Estimated by a model fitted to DFT

| formula | method | remark | work of separation [J/m²] |
|---|---|---|---|
| Fd3̄m NdPt₂ (111) on a P2₁2₁2₁ BaSiO₃ (001) substrate | ML-r²SCAN+rVV10 | this method failed a lab check: work of separation | 1.3 |
| Pm3̄m ScRh₃ (111) on an I4/mcm CuAl₂ (211) substrate | ML-r²SCAN+rVV10 | - | 4.1 |
| Fm3̄m AcH₂ (111) on a Fm3̄m Pt (111) substrate | ML-r²SCAN+rVV10 | - | 3.7 |
| Pnma Bi₂S₃ (100) on a P3̄m1 La₂O₂Se (0001) substrate | ML-r²SCAN+rVV10 | - | 0.5 |
| K (110)/CoSi (110) | ML-r²SCAN+rVV10 | this method has passed no lab check, and failed one on pairs that react | 1.3 |
| Cu (111)/HfN (110) | ML-r²SCAN+rVV10 | this method has passed no lab check, and failed one on pairs that react | 3.1 |
| Pm-3m TiRu(100) on I41/a BaMoO4(001) | ML-r²SCAN+rVV10 | this method failed a lab check: work of separation | 2.3 |
| Fm-3m VN(100) on Fm-3m VH2(111) | ML-r²SCAN+rVV10 | - | 1.9 |
| I4₁/a CaZnF₄ (001) on a Pnma NaMgF₃ (010) substrate | ML-r²SCAN+rVV10 | - | 1.3 |
| Imm2 Cu₂SnTe₃ (010) on a P6₃/mmc Pt₂B (0001) substrate | ML-r²SCAN+rVV10 | - | 1.7 |
| I4/mmm Ca4Bi2O(001) on Pca21 ZrO2(100) | ML-r²SCAN+rVV10 | - | 0.9 |
| P2/c YTaO₄ (001) on a R3̄c NaNO₃ (101̄4) substrate | ML-r²SCAN+rVV10 | - | 0.7 |
| Cmce Ga (100) on a P6/mmm LaGa₂ (0001) substrate | ML-r²SCAN+rVV10 | - | 2.8 |
| P63/mmc Ru2B3(10-12) on Pm-3m HoRh(110) | ML-r²SCAN+rVV10 | - | 3.8 |
| Fm3̄m HfC (100) on an I4̄2d CuPN₂ (101) substrate | ML-r²SCAN+rVV10 | this method failed a lab check: work of separation | 2.4 |
| Pbcn Mo₂C (010) on a Pm3̄m LaZn (111) substrate | ML-r²SCAN+rVV10 | - | 3.4 |